| Compound | Symmetry | Theory | d(log moment)/d(log volume) |
|---|---|---|---|
| Hf24Co4CuPt7 | C2/m, monoclinic | ML-r2SCAN | 5.6 |